Estimated by a model fitted to DFT

compound & theory & remark & separation work [J/m^2] \\
\hline
cubic BaO(100) with an AlB2-type YSi$_{2}$(10$\bar{1}$1) overlayer & ML-r2SCAN+rVV10 & this method failed a lab check: work of separation & 0.9 \\